Neither calculated nor measured, every value below is a machine-learned model's estimate of what the named method would find. Some random noise has been added.

Using surrogate r2SCAN+rVV10, we find that the relaxed film-substrate work of separation for the interface between Bi(0001) and baddeleyite-type ZrO2(-111) containing 9.8 Cl atoms per square nanometre (remark: this method failed a lab check: a work of adhesion's change between two substrates) is 0.3 J/m².
Within surrogate r2SCAN, the interfacial work of separation for AgMg(110) on ilmenite-type ZnTiO3(0001) with S at 11.3 atoms per nm² where the two meet (remark: not checked against measurements) comes to about 0.20 J/m2.
For a system consisting of the Al(111)/MgB-ended MgB2(10-14) (aluminium diboride structure) junction incorporating 0.44 ML of Cl (remark: not checked against measurements), the surrogate r2SCAN relaxed separation work is 0.3 J/m².
The entry for Ni(001) in contact with Ta-ended TaN(0001) (ε-TaN structure) across an interface containing 10.7 atoms/nm² of Ti (remark: this method has passed no lab check, and failed one on pairs that react) records the surrogate r2SCAN+rVV10 interfacial work of separation as 4.6 J/m2.
Surrogate r2SCAN+rVV10 relaxed adhesion energy (work per area to split the interface, minimized over which surface keeps the impurity) for the TiN(001)-on-Al-ended Ti2AlC(0001) (211 MAX structure) interface carrying Si at 0.59 monolayer coverage (remark: this method has passed no lab check, and failed one on pairs that react): 1.1 J/m2.
Surrogate r2SCAN predicts the relaxed separation energy per unit area for Ta(110) bonded to YTaO4(010) (M′-fergusonite structure) with Cr at 2.8 atoms per nm² in between (remark: not checked against measurements) to be about 1.1 J/m².
Checked the surrogate r2SCAN work of adhesion (energy per area to part the interface into relaxed surfaces, leaving the impurity where the energy is lower) for Ir(001) deposited over 1.2e15 H atoms per square centimetre on anti-CdI2-type Nb2C(01-11) (remark: not checked against measurements) and got 2.73 J/m2.
The short answer is that the surrogate r2SCAN relaxed film-substrate work of separation for an overlayer of Cr(110) on anti-CdI2-type Ta2C(01-12) with F at a dose of 7.4e14 cm^-2 at the buried interface (remark: not checked against measurements) is 1.56 J/m2.
For the TiAl(101)/β-YF3-type YF3(010) junction incorporating 1.3e15 H atoms per square centimetre (remark: not checked against measurements), we find the surrogate r2SCAN work of separation (relaxed, with the impurity staying on whichever surface gives the lower energy) to be 0.1 J/m².
The relaxed film-substrate work of separation for an interface holding 9.7e14 Cl atoms per square centimetre between K(110) and Si-ended La2SiO5(010) (X1 oxyorthosilicate structure) (remark: this method failed a lab check: a work of adhesion's change between two substrates), according to surrogate r2SCAN+rVV10, is about 0.45 J/m2.
The surrogate r2SCAN+rVV10 prediction for the work of separation (relaxed separated slabs minus the joined interface, per unit area, with the impurity on its preferred side) of In(101) on C40-type TaSi2(11-21) with a sheet density of 4.3e14 Ti atoms per cm² trapped beneath the film (remark: this method has passed no lab check, and failed one on pairs that react) is 2.6 J/m².
What does surrogate r2SCAN+rVV10 give for the relaxed work of separation (cost per unit area of detaching the film, with the impurity on the more favourable face) of quartz-type SiO2(0001) covered first with 13.6 atoms of B per square nanometre and then with TiN(001) (remark: this method failed a lab check: a work of adhesion's change between two substrates)? 0.5 J/m2.
Surrogate r2SCAN predicts the relaxed separation work for the Ir(111)/rutile-type OsO2(110) junction incorporating 5.0 atoms of B per square nanometre (remark: not checked against measurements) to be about 2.57 J/m².
